Formula & Space group & Theory & εs \\
\hline
SnMgAsP & Pna21, orthorhombic & ML-r²SCAN and r²SCAN+rVV10 & 11.1 \\
thallium indium sulfide Tl3InS3 & P21/m, monoclinic & ML-r²SCAN and r²SCAN+rVV10 & 32.5 \\
zinc manganese tin oxide Zn2MnSnO6 & P-3m1, trigonal & ML-DFT (r2SCAN) & 17.4 \\
IrFeInSr3O9 & P63mc, hexagonal & ML-r²SCAN and HSE06 & 25.1 \\
RbInTeSe & Ima2 & ML-r²SCAN and r²SCAN+rVV10 & 8.8 \\
LiCa4As2NO4 & P-1 & ML-DFT (r2SCAN) & 14.5 \\
HgMgAgTlSe4 & I-4, tetragonal & ML-r²SCAN and r²SCAN+rVV10 & 15.3 \\
gallium lithium oxide GaLiO3 & P63, hexagonal & ML-DFT (r2SCAN) & 7.7 \\
NaSb3Te2 & P-3m1 & ML-r²SCAN and r²SCAN+rVV10 & 84 \\
CrPTe & P213, cubic & ML-r²SCAN and PBEsol+U & 22.0 \\
GaMgAcCs2Te5 & P-62m, hexagonal & ML-r²SCAN+rVV10 & 10.4 \\
CaLu2GeO6 & P21/c, monoclinic & ML-hybrid DFT (HSE06) & 17.8 \\
Ba2NiO6H6 & P21/c, monoclinic & ML-r²SCAN+U and HSE06 & 12.7 \\
Co3Th3GeO11 & Pnma, orthorhombic & ML-PBEsol+U & 20.6 \\
HfScC2N5 & Cmcm, orthorhombic & ML-r²SCAN and r²SCAN+rVV10 & 16.4 \\
LiGeBS3 & Cc, monoclinic & ML-HSEsol & 9.5 \\
CeC4F12 & P1, triclinic & ML-DFT (r2SCAN) & 4.95 \\
strontium palladium fluoride SrPd2F6 & C2/m, monoclinic & ML-PBEsol+U & 5.85 \\
YCa2Ge3O12F3 & P42/nnm, tetragonal & ML-DFT (r2SCAN) & 9.1 \\
Ga4ErCa2Te2H3O15 & P21, monoclinic & ML-DFT (r2SCAN) & 11.7 \\
samarium copper oxide SmCuO3 & Pnma, orthorhombic & ML-r²SCAN+U and HSE06 & 14.9 \\
silver gallium aluminum oxide Ag2GaAlO4 & R-3m, rhombohedral & ML-DFT (r2SCAN) & 10.3 \\
CrAl2Ti2La3Sr2O15 & Pc, monoclinic & ML-r²SCAN, with HSE06's ε∞ & 32.5 \\
ZnTbSbO & P4/nmm, tetragonal & ML-DFT (r2SCAN) & 26.0 \\